Note: every value here is a machine-learned estimate of the named method's result; none was calculated or measured. Some random noise has been added.

The ML-estimated r2SCAN+rVV10 data give the relaxed separation work (lower of the values for leaving the impurity on the film or on the substrate) for K(110) on C-terminated W₂C(110) (ζ-Fe2N structure) with fluorine at 1.33 monolayer coverage between them (remark: this method has passed no lab check, and failed one on pairs that react) as about 1.14 J/m2.
Going by ML-estimated HSE06, the binding energy Eb for neutral defects (> 0 is attractive) for a pair made of a silicon-site vacancy and gold substituting for silicon in β-Si3N4 (P63/m, #176) should be about 4.05 eV.
ML-estimated r²SCAN segregation energy (final minus initial energy as the dopant leaves the semiconductor interior for the best interface site) for antimony occupying one Si site at the buried interface of Ga-covered SiGe(001) (remark: an idealized interface): -1.2 eV.
For the Pt(001)-on-Pd-terminated PdCoO₂(0001) (delafossite structure) interface carrying 0.91 ML of hydrogen (remark: not checked against measurements), ML-estimated r²SCAN gives the interfacial work of separation as 2.8 J/m2.
Checked the ML-estimated HSE06 binding energy (positive if they attract) (between neutral defects) for Mn_Cd–Ag_i in cubic cadmium(II) telluride and got about 0.7 eV.
The interstitial-to-cluster binding energy obtained with ML-estimated HSE06 for a single tantalum interstitial bound to a vacancy decorated with four Bi on adjacent substitutional sites in diamond-cubic Ge (Fd-3m) (remark: all defects neutral) is 1.0 eV.
We report the ML-estimated r²SCAN segregation energy (final minus initial energy as the dopant leaves the semiconductor interior for the best interface site) for the La/Si(111) heterointerface hosting a single manganese interstitial (remark: an idealized interface) as about -2.0 eV.
What does ML-estimated HSE06 give for the complex binding energy (neutral pair from neutral constituents, energy released on pairing) of the bromine–niobium complex (Br_Te–Nb_i) in cubic zinc telluride? -0.1 eV.
In ML-estimated HSE06, the binding energy (positive if they attract) (between neutral defects) associated with a Sc-on-Zn substitution next to a H interstitial defect in ZnTe (F$\bar{4}$3m, No. 216) is about 1.28 eV.
With the ML-estimated r²SCAN functional, the interface segregation energy (lowest-energy interface site minus semiconductor bulk site) for an interstitial gold atom at the plane of contact between Er₂Pt (relaxed from COD 1524412) and Si(001) (remark: an idealized interface) works out to about -3.7 eV.
Applied to the complex formed by an arsenic-on-oxygen substitution and a phosphorus-on-oxygen substitution (As(O)–P(O)) in rock salt MgO, ML-estimated HSE06 gives the binding energy (positive if they attract) (between neutral defects) as 1.2 eV.
We consider the S_{Ge}–V_{Ge} complex in Ge, for which the ML-estimated HSE06 E_b (positive means attraction) for neutral defects is 2.2 eV.
The table lists the ML-estimated HSE06 E_bind (neutral pair from neutral constituents, positive = bound) for interstitial Pt paired with interstitial Au in zinc-blende ZnSe as 2.28 eV.
For Hf on Si's site next to Nb on Si's site in zinc-blende SiGe (F-43m, an ordered alloy), the ML-estimated HSE06 binding energy for neutral defects (positive if bound) is 0.4 eV.
The ML-estimated r²SCAN value of the relaxed separation work (lower of the values for leaving the impurity on the film or on the substrate) for an overlayer of Au(001) on Ga₂O₃(010) (β-gallia structure) with aluminum at 0.69 monolayer coverage at the buried interface (remark: not checked against measurements) is about 2.46 J/m2.
For the E_bind (energy cost of separating the pair) for neutral pair from neutral constituents for the Nb_i-Fe_Ge associate in zinc-blende SiGe (#216, an ordered alloy), the ML-estimated HSE06 value is about 2.1 eV.
The entry for a film of AgMg(110) on N-terminated Ta₂N(112̄1) (ε-Fe2N structure) with oxygen at a coverage of 3/4 ML at the interface (remark: not checked against measurements) records the ML-estimated r²SCAN relaxed separation work as 1.4 J/m2.
In ML-estimated r²SCAN, the segregation energy (energy change on moving the dopant from inside the semiconductor to its most stable interface site) associated with titanium at an interstitial site in the interfacial region of Mo (bcc)/Si(111) (remark: an idealized interface) is about -2.2 eV.
